Machine-learning estimates, not calculations

| formula | functional | remark | result |
|---|---|---|---|
| Fe(110)–Ti-terminated Ti2SnC(0001) (211 MAX structure) interface | ML-predicted r2SCAN+rVV10 | this method has passed no lab check, and failed one on pairs that react | separation work 4.64 J m-2 |
| I4/mcm Pt3Ge(101) on Fm-3m Co2MnGa(100) | ML-predicted r2SCAN+rVV10 | - | ideal work of separation (W_sep) 4.14 J m-2 |
| P6/mmm NdGa2(0001) on R-3m Sb2Te2Se(0001) | ML-predicted r2SCAN+rVV10 | this method failed a lab check: work of separation | ideal work of separation (W_sep) 1.78 J m-2 |
| Fm-3m YH2(111) on Pm-3m YbHg(110) | ML-predicted r2SCAN+rVV10 | - | ideal work of separation (W_sep) 1.51 J m-2 |
| Fm-3m CrN(100) on Cmcm Sr3Sn2O7(100) | ML-predicted r2SCAN+rVV10 | - | ideal work of separation (W_sep) 1.22 J m-2 |
| I4/m Ti5Te4(100) on I4/mcm Nb5Ge3(101) | ML-predicted r2SCAN+rVV10 | - | ideal work of separation (W_sep) 1.65 J m-2 |
| I4/m CsAgO(110) on P4_2/mnm MnO2(110) | ML-predicted r2SCAN+rVV10 | - | ideal work of separation (W_sep) 0.74 J m-2 |
| R-3m BaGeF6(11-20) on I4/mmm Ca4Bi2O(001) | ML-predicted r2SCAN+rVV10 | - | ideal work of separation (W_sep) 0.49 J m-2 |